Values estimated by a neural network for real and hypothetical materials.

According to ML-r²SCAN, the (01-12) surface of CaIn4As4Se (R3m) has an E_vac − E_VBM of 4.96 eV.